Estimates from a network trained on simulations for real and hypothetical materials (not first-principles results):

With ML-r²SCAN+U and HSE06, we obtain for FeSb3(AsO4)6 in R3 an electronic part of the polarisability (α_el) of 45.6 Å³ per formula unit.
Calculations on SrSO4 in P21/c with ML-r²SCAN yield an electronic part of the polarisability (α_el) of 6.69 Å³ per formula unit.
Calculations on Cu2SiSe3 in P6322 with ML-r²SCAN and r²SCAN+rVV10 yield an electronic part of the polarisability (α_el) of 21.9 Å³ per formula unit.
With ML-HSE, we obtain for Ni9O2F14 in P-3 an electronic part of the polarisability (α_el) of 22.7 Å³ per formula unit.
Calculations on La3Y3Ga2O12 in P312 with ML-r²SCAN yield an electronic part of the polarisability (α_el) of 34.8 Å³ per formula unit.
Calculations on In2GeTeS3 in C2 with ML-r²SCAN and r²SCAN+rVV10 yield an electronic part of the polarisability (α_el) of 32.3 Å³ per formula unit.
Calculations on Li2BaCa(PO4)2 in P-3 with ML-HSE yield an electronic part of the polarisability (α_el) of 14.5 Å³ per formula unit.
Calculations on Rb3CeAc2Se6 in C2/m with ML-r²SCAN yield an electronic part of the polarisability (α_el) of 48.0 Å³ per formula unit.
With ML-HSE, we obtain for YSbO2(O2) in Pca21 an electronic part of the polarisability (α_el) of 8.5 Å³ per formula unit.
Calculations on MgAl2Te4 in P4/nbm with ML-r²SCAN and r²SCAN+rVV10 yield an electronic part of the polarisability (α_el) of 35.9 Å³ per formula unit.
Calculations on BiTeCl in Pnma with ML-r²SCAN and r²SCAN+rVV10 yield an electronic part of the polarisability (α_el) of 15.4 Å³ per formula unit.
Calculations on Cu3Ca4O6F6 in Fdd2 with ML-HSE yield an electronic part of the polarisability (α_el) of 26.1 Å³ per formula unit.
Calculations on Ba3TiCu4RuO12 in P2/c with ML-HSE yield an electronic part of the polarisability (α_el) of 41.2 Å³ per formula unit.
Calculations on Ba4Cu2O7 in P21/c with ML-HSE yield an electronic part of the polarisability (α_el) of 29.9 Å³ per formula unit.
With ML-r²SCAN and HSE06, we obtain for Li8PbO6 in R3 an electronic part of the polarisability (α_el) of 14.1 Å³ per formula unit.
Calculations on Na5NBr2 in Immm with ML-r²SCAN yield an electronic part of the polarisability (α_el) of 19.4 Å³ per formula unit.
With ML-r²SCAN, we obtain for ScNiSb in F-43m an electronic part of the polarisability (α_el) of 11.3 Å³ per formula unit.
Calculations on ZrTiWO6 in P42nm with ML-HSE yield an electronic part of the polarisability (α_el) of 15.7 Å³ per formula unit.
With ML-r²SCAN+U and HSE06, we obtain for Na2MnS3 in C2/m an electronic part of the polarisability (α_el) of 19.4 Å³ per formula unit.
With ML-HSE, we obtain for Tl2O2 in P-62m an electronic part of the polarisability (α_el) of 5.51 Å³ per formula unit.
With ML-r²SCAN and r²SCAN+rVV10, we obtain for Rb15Ca4Bi6Cl41 in P1 an electronic part of the polarisability (α_el) of 85 Å³ per formula unit.
With ML-HSE, we obtain for Ag6TaNbTe8 in P-4m2 an electronic part of the polarisability (α_el) of 78 Å³ per formula unit.
With ML-r²SCAN, we obtain for SrAu2Cl8 in I422 an electronic part of the polarisability (α_el) of 35.2 Å³ per formula unit.
With ML-HSE, we obtain for CaCoF4 in Cc an electronic part of the polarisability (α_el) of 5.32 Å³ per formula unit.